Sr2IBrF2 [P4mm, No. 99] / ML-r2SCAN+rVV10 shifted to the HSE06 gap / direct absorption onset at α = 10 μm⁻¹ 6.48 eV
film of cubic RuAl(100) on cubic TiPtSn(110) / ML-r2SCAN+rVV10 with HSE06 band edges (remark: this method failed a lab check) / Schottky barrier Φ_p 0.40 eV
orthorhombic perovskite YScO3(001)/monoclinic Ga2O3(100) / ML-r2SCAN+rVV10 with HSE06 band edges / CBO (YScO3 relative to Ga2O3) 2.76 eV
PtTi2C2 [I4/mmm, No. 139] / ML-DFT (r2SCAN) / unscreened intraband plasma energy 3.51 eV
NiNa4O4 [P-1, No. 2] / ML-r2SCAN+U / universal elastic anisotropy (A_U) 0.66
V2P4S13 [P-1, No. 2] / ML-r2SCAN+rVV10 shifted to the HSE06 gap / α_direct at λ = 589 nm 0.1 per μm
Au2Sn4La13Ac5 [I-42m, No. 121] / ML-DFT (r2SCAN) / interband ε_2 at 1 eV 40.2
MoCu3O3 [Pmm2, No. 25] / ML-DFT (r2SCAN) / absolute spin polarisation at the Fermi level 2.1 %
MnTiNbAu2 [P4/nmm] / ML-DFT (r2SCAN) / V/N 16.9 Å3/atom
Li5NCl2 [Immm] / ML-DFT (r2SCAN) / electronic polarisability 12.2 Å³ per formula unit
Rh3IrIn4Sc2 [Im-3m, No. 229] / ML-DFT (r2SCAN) / light transmittance τ_v of a 10 nm layer 26.8 %
Al0.0625In0.9375As0.8125Sb0.1875/In0.375Ga0.625As0.25P0.75 heterostructure on a (001) Al0.75Ga0.25As substrate / ML-HSE06 + spin-orbit coupling / estimated bandgap of In0.375Ga0.625As0.25P0.75 1.66 eV